Machine-learning estimates, not calculations

Task: estimate the estimated HSE06 result for the Mg_Hf-Ni_i pair in monoclinic HfO2.
Answer: binding energy (positive if they attract) (Mg_Hf(-2) + Ni_i(+1) → Mg_Hf–Ni_i(-1)) 1.34 eV

Task: estimate the ML-HSE06 result for interstitial Ni beside interstitial Cl in 3C-SiC.
Answer: fixed-charge binding energy for Cl_i(+1) + Ni_i(0) → Cl_i–Ni_i(+1) 0.69 eV

Task: estimate the estimated HSE06 result for a Cr_i interstitial beside interstitial Cr in diamond cubic Si.
Answer: binding energy (positive if they attract) (Cr_i(+1) + Cr_i(+1) → Cr_i–Cr_i(+2)) 0.21 eV

Task: estimate the estimated HSE06 result for C on O's site next to Se on O's site in β-Ga2O3.
Answer: binding energy when E_F lies at the conduction band's bottom 0.27 eV